Estimates from a network trained on simulations for real and hypothetical materials (not calculations):

We ran ML-r²SCAN with spin–orbit coupling on C10H9BrFNO2 (P2_1, monoclinic) and found that its spin splitting ΔEVB is 0.1 meV.